Formula  Space group  Case  Theory  Remark  Transition level above valence band (0/-1) [eV]
gallium arsenide  #216  nickel atom occupying a gallium lattice site  ML-HSE06  further charges may be stable  0.17
CeCl₃·7H₂O  #2  chlorine vacancy  ML-r2SCAN with HSE06 band edges  further charges may be stable  3.83
Ba₇Sn(BO₃)₆  #148  oxygen self-interstitial  ML-HSE06  further charges may be stable  2.37
Al₂AsP  #115  magnesium atom occupying an aluminum lattice site  ML-r2SCAN with HSE06 band edges  further charges may be stable  0.18
lanthanum nickel antimonide (LaNiSb)  #216  antimony vacancy  ML-DD-RSH-CAM  further charges may be stable  0.48
Sr2Zr3O8  C2/m  W on Zr's site  ML-r2SCAN with HSE06 band edges  further charges may be stable  4.87
scandium pyrogermanate  #12  scandium on the germanium site  ML-r2SCAN with HSE06 band edges  further charges may be stable  1.42
C10H14S2  C2/c  H vacancy  ML-HSE06  further charges may be stable  3.49
magnesium orthotitanate  #74  nitrogen atom occupying an oxygen lattice site  ML-r2SCAN with HSE06 band edges  further charges may be stable  1.85
CdZnTe2  R3m  Li on Zn's site  ML-HSE06  further charges may be stable  0.05
Zn₂GaO₂N  #36  carbon atom occupying an oxygen lattice site  ML-r2SCAN with HSE06 band edges  further charges may be stable  1.98
iron orthosilicate  #36  lithium atom occupying an iron lattice site  ML-DD-RSH-CAM  further charges may be stable  2.12